# Properties predicted by machine learning for possibly hypothetical materials

Within ML-r²SCAN with HSE06 band edges, a Ta₅B₆/silicon(110) stack, with Al segregated at the interface (remark: this method failed a lab check) is found to have a barrier height Φ_Bn of 0.5 eV.